Source of all values: a machine-learned model estimating the named method's output, not calculations or measurements. Some random noise has been added.

Q: What is the surrogate HSE06 pair binding energy (energy released on pairing) for neutral defects for the Cd_Ge–Cu_i pair in zincblende SiGe (an ordered alloy)? A: about 1.66 eV.
If surrogate HSE06 is used for a Nb–Ag defect pair (Nb_Si–Ag_i) in Si-I, the resulting binding energy (neutral defects, positive if bound) is 2.60 eV.
As for Sb on Si's site next to Sc on Si's site in diamond cubic Si (Fd-3m), the binding energy (positive if they attract) (between neutral defects) with surrogate HSE06 comes out at 1.8 eV.
If you need the pair binding energy (positive means attraction) for neutral defects for a cobalt–fluorine defect pair (Co_Si–F_i) in zincblende Si0.5Ge0.5 (an ordered alloy), surrogate HSE06 gives 1.1 eV.
For Ag on Si's site next to Pt on Si's site in zinc-blende SiGe (F-43m, an ordered alloy), we find the surrogate HSE06 association energy for neutral defects (positive means attraction) to be -0.1 eV.
If surrogate HSE06 is used for a defect pair of Ca at the Si position and Co at the Si position in zinc-blende SiGe (F-43m, no. 216, ordered alloy phase), the resulting binding energy (positive if they attract) (between neutral defects) is 0.6 eV.
Turning to the (Ba<sub>Si</sub> + Ba<sub>Si</sub>) complex in diamond cubic Si (#227), the surrogate HSE06 binding energy (positive if they attract) (between neutral defects) amounts to 2.3 eV.
We consider a single carbon interstitial attached to the Al2V cluster in diamond-cubic Ge (No. 227) (remark: all defects neutral), for which the surrogate HSE06 interstitial-to-cluster binding energy is 5.5 eV.
We report the surrogate HSE06 association energy (neutral defects, isolated defects minus complex) for the S–Sr complex (SGe–SrGe) in diamond-cubic Ge (Fd-3m) as about 2.42 eV.
Surrogate HSE06 puts the association energy (neutral pair from neutral constituents, energy released on pairing) for Na on Ge's site next to vanadium on Ge's site in zinc-blende SiGe (F-43m, an ordered alloy) at 1.61 eV.
The table lists the surrogate HSE06 binding energy (positive means attraction) for neutral pair from neutral constituents for Sc_Si–F_i in diamond cubic silicon (Fd-3m) as about 2.3 eV.
[surrogate HSE06] The total neutral-cluster binding energy for a vacancy whose nearest neighbours include one In and three P in diamond-cubic Ge (Fd-3m) is 5.0 eV.
For a defect pair of Sc at the Si position and vanadium at the Si position in zinc blende Si0.5Ge0.5 (No. 216, atomically ordered alloy), the E_bind (positive = bound) for neutral defects at the surrogate HSE06 level of theory is 1.22 eV.
The value we adopt for the surrogate HSE06 binding energy E_b (neutral defects, > 0 is attractive) of the (Cl_Si–C_Si) defect complex in diamond cubic Si is 1.4 eV.
